{"compound": "film of Be(10-11) on Lu2WO6(001)", "method": "ML-r2SCAN+rVV10 with HSE06 band edges", "remark": "this method failed a lab check", "φ_Bn [eV]": 0.64}